These calculated values have been blurred a little, so none is exact.

The value we adopt for the approximate r2SCAN dopant–vacancy binding energy (positive for a bound pair) of migration of the $\mathrm{Co_{Ir}}$–$\mathrm{Vac_{Ir}}$ pair in fcc iridium (Fm$\bar{3}$m) is about -0.2 eV.
Using approximate r2SCAN, we find that the E(d = 4.68 Å) − E(nearest pair) for q = +4 (lowest found) for a vacancy of O next to a vacancy of O in tetragonal SrTiO3 (I4/mcm) (remark: sensitive to the host's soft mode; the perfect host can distort, which the reference lacks; v_O–v_O(+4) may not be converged) is about -0.1 eV.
Modelling the H–Y complex ($\mathrm{H_{i}}$–$\mathrm{Y_{Hf}}$) in hafnon (hafnium orthosilicate) with approximate r2SCAN, one finds that the charge-state transition level (-2/0) referenced to the VBM is 4.2 eV.
For a system consisting of diffusion of interstitial La in ordered crystalline IGZO (P2/m, charge state +3) (remark: In r2SCAN another form that isn't compact lies up to 0.5 eV below the one that the barrier counts from), the approximate r2SCAN migration barrier ΔE$_{m}$ in all three dimensions (upper limit) is 2.8 eV.
The predicted pairing energy (> 0 is attractive) for neutral pair from neutral constituents for F on O's site next to a vacancy of O in monoclinic ZrO2 (P21/c), using approximate HSE06, is 0.5 eV.
For GaP on Si(001) with Bi incorporated on Si sites at the interface (1.69×10¹⁴ per cm²), approximate HSE06 gives the solute segregation energy ΔE$_{seg}$ referenced to a bulk-like site in Si as about 0.04 eV.
Next is C in place of Ge or Si at the interface of Ge on Si(110) (1.59×10¹⁴ per cm²), where approximate HSE06 puts the change in band offsets (germanium relative to silicon) at about -0.01 eV.
The table lists the approximate dielectric-dependent hybrid + spin-orbit coupling E$_{v}$(first layer) - E$_{v}$(second layer) for the interface of β-(Al$_{0.125}$Ga$_{0.875}$)$_{2}$O$_{3}$ with β-(Al$_{0.375}$Ga$_{0.625}$)$_{2}$O$_{3}$ grown on β-Ga$_{2}$O$_{3}$(010) (remark: this method failed a lab check: barrier for holes) as about 0.0 eV.
Here the migration energy barrier along the [0 0 1] direction for diffusion of interstitial Hf in β-silicon nitride (P6$_{3}$/m, charge state +2, unpaired electrons: 2) is given by approximate HSE06 as 0.51 eV.
Checked the approximate HSE06 charge-state transition level (+3/+4) under the CBM for the Hf–C complex ($\mathrm{Hf_{Si}}$–$\mathrm{C_{O}}$) in α-quartz silicon dioxide (P3$_{2}$21) (remark: C_O–Hf_Si(+4) can rearrange into a lower defect; C_O–Hf_Si(+4) has rearranged away from the named sites; C_O–Hf_Si(+4) may not be converged; C_O–Hf_Si(+3) has rearranged away from the named sites; C_O–Hf_Si(+3) may not be converged; the host may rearrange around C_O–Hf_Si(+3); the host may rearrange around C_O–Hf_Si(+4)) and got about 7.3 eV.
